{"formula": "K3Ba6La6Cu2Tc3O28", "sg": "No. 2", "xc": "ML-r2SCAN+U and PBEsol+U", "ε∞": 6.55}
{"formula": "Cs3NaHf2O6", "sg": "No. 46", "xc": "ML-r²SCAN", "r2SCAN electronic dielectric constant": 3.12}
{"formula": "SrScGaGeO6", "sg": "No. 7", "xc": "ML-r²SCAN", "r2SCAN electronic dielectric constant": 3.97}
{"formula": "SrIrF6", "sg": "No. 148", "xc": "ML-r2SCAN and HSE06", "ε∞": 2.27}
{"formula": "CdTa2O3(PO4)2", "sg": "No. 15", "xc": "ML-r²SCAN", "ε∞": 3.64}
{"formula": "Bi2Te3", "sg": "R-3c", "xc": "ML-HSE", "ε∞": 20.9}
{"formula": "Ba4Y2ScBiTe10", "sg": "P21/m", "xc": "ML-r2SCAN and r2SCAN+rVV10", "ε∞": 8.1}
{"formula": "Na3YU2Se6", "sg": "No. 12", "xc": "ML-HSE06, on the structure from r2SCAN+rVV10", "ε∞ (HSE06)": 6.96}
{"formula": "Cs10Cu2Ag3I5", "sg": "No. 15", "xc": "ML-r²SCAN", "r2SCAN electronic dielectric constant": 4.05}
{"formula": "Sr3AgSbO6", "sg": "No. 167", "xc": "ML-r²SCAN", "ε∞": 3.79}
{"formula": "Er(TeO3)F", "sg": "No. 6", "xc": "ML-HSE", "ε∞": 3.27}
{"formula": "C8H7BrO3", "sg": "No. 15", "xc": "ML-r²SCAN", "ε∞": 2.98}
{"formula": "KTa3O8", "sg": "C2/m", "xc": "ML-HSE", "ε∞": 3.73}
{"formula": "Ba12Ac2Ge3Te17S", "sg": "No. 79", "xc": "ML-HSE", "ε∞": 6.58}
{"formula": "ThVMo2W2O15", "sg": "No. 31", "xc": "ML-HSE06, on the structure from r2SCAN+U", "ε∞": 4.14}
{"formula": "Na2SnTe4", "sg": "No. 14", "xc": "ML-r²SCAN", "ε∞": 8.2}
{"formula": "Rb3Y2ScTe3Se3", "sg": "P4/mbm", "xc": "ML-r2SCAN and r2SCAN+rVV10", "ε∞": 5.97}
{"formula": "Cs3Sc7S12", "sg": "No. 157", "xc": "ML-PBEsol+U, on the structure from r2SCAN+rVV10", "ε∞": 6.04}
{"formula": "Ca5Sb2O2", "sg": "No. 123", "xc": "ML-r²SCAN", "ε∞": 7.18}
{"formula": "Pb2Fe2O5", "sg": "No. 60", "xc": "ML-r²SCAN", "ε∞": 5.58}
{"formula": "BaPd2Se3", "sg": "No. 92", "xc": "ML-HSE", "ε∞": 8.2}
{"formula": "AuInSe2", "sg": "Ibam", "xc": "ML-HSE", "ε∞": 6.93}
{"formula": "ordered Mg0.5Zn0.5S", "sg": "No. 14", "xc": "ML-HSE", "ε∞": 4.34}
{"formula": "Sr2Ni(PO4)2", "sg": "P21/c", "xc": "ML-HSE", "ε∞": 2.73}